Machine-learning estimates, not calculations

Within estimated r²SCAN+rVV10, Al(001) on TiSi2(010) (C49 structure) (remark: this method has passed no lab check, and failed one on pairs that react) is found to have a work of separation of 2.7 J m-2.

Cmcm SrSn(010) on P3112 V6C5(0001) was studied in estimated r²SCAN+rVV10, where its work of separation equals 1.9 J m-2.

the fcc Pd (110)/hexagonal TiB2 (0001) interface was studied in estimated r²SCAN+rVV10, where its work of separation equals 5.8 J m-2.

Pm-3m TiIr3(110) on P63/mmc Co(0001) was studied in estimated r²SCAN+rVV10, where its work of separation equals 4.3 J m-2.

Within estimated r²SCAN+rVV10, Fd-3m SrPd2(100) on Fm-3m AgBr(100) (remark: this method failed a lab check: work of separation) is found to have a work of separation of 1.7 J m-2.

Within estimated r²SCAN+rVV10, the bcc Nb (110)/cubic BP (110) interface (remark: this method failed a lab check: work of separation) is found to have a work of separation of 4.3 J m-2.

the AlB2-type ThNi2 (10-10)/zircon-type CaCrO4 (100) interface was studied in estimated r²SCAN+rVV10 (remark: this method failed a lab check: work of separation), where its work of separation equals 2.7 J m-2.

Within estimated r²SCAN+rVV10, the rock-salt NdSb (100)/A15 Cr3Si (100) interface is found to have a work of separation of 2.7 J m-2.

V (110)/PtSi (111) was studied in estimated r²SCAN+rVV10 (remark: this method has passed no lab check, and failed one on pairs that react), where its work of separation equals 4.2 J m-2.

the hcp Lu (0001)/monoclinic Cu2SiS3 (010) interface was studied in estimated r²SCAN+rVV10 (remark: this method failed a lab check: work of separation), where its work of separation equals 2.8 J m-2.

the orthorhombic Ag3Sn (100)/tetragonal Ta2Si (101) interface was studied in estimated r²SCAN+rVV10, where its work of separation equals 2.6 J m-2.

Within estimated r²SCAN+rVV10, the orthorhombic Pd2B (110)/bcc W (110) interface is found to have a work of separation of 3.8 J m-2.

Fd-3m Pd13Te3(111) on Fm-3m Li2Te(111) was studied in estimated r²SCAN+rVV10 (remark: this method failed a lab check: work of separation), where its work of separation equals 1.4 J m-2.

Im-3m Ta(111) on C2/m Gd3BiO3(100) was studied in estimated r²SCAN+rVV10 (remark: this method failed a lab check: work of separation), where its work of separation equals 3 J m-2.

the antifluorite Ir2P (110)/TaN (10-10) [P-6m2] interface was studied in estimated r²SCAN+rVV10, where its work of separation equals 2.4 J m-2.

Within estimated r²SCAN+rVV10, the cubic SrO (100)/tetragonal SnF4 (001) interface is found to have a work of separation of 0.4 J m-2.

Within estimated r²SCAN+rVV10, the body-centered tetragonal In (110)/cubic V3Sn (100) interface is found to have a work of separation of 2.1 J m-2.

Within estimated r²SCAN+rVV10, the rhombohedral RbSmO2 (10-14)/perovskite YScO3 (100) interface is found to have a work of separation of 1.1 J m-2.

Within estimated r²SCAN+rVV10, the fcc Co (100)/orthorhombic RuAs2 (101) interface (remark: this method failed a lab check: work of separation) is found to have a work of separation of 2.9 J m-2.

Within estimated r²SCAN+rVV10, Pb(001) on YB6(111) (calcium hexaboride structure) (remark: this method has passed no lab check, and failed one on pairs that react) is found to have a work of separation of 0.7 J m-2.

Within estimated r²SCAN+rVV10, Pmmn Cu3Ge(001) on Fd-3m C(111) (remark: this method failed a lab check: work of separation) is found to have a work of separation of 4.1 J m-2.

the hexagonal Ta2AlC (0001)/tetragonal Hf3Ge (100) interface was studied in estimated r²SCAN+rVV10, where its work of separation equals 4.3 J m-2.

the orthorhombic Ag3Sn (100)/tetragonal Ti3Ge (110) interface was studied in estimated r²SCAN+rVV10, where its work of separation equals 2.2 J m-2.

Within estimated r²SCAN+rVV10, Pm-3m AuZn(110) on Pm-3m LiTl(110) is found to have a work of separation of 1.6 J m-2.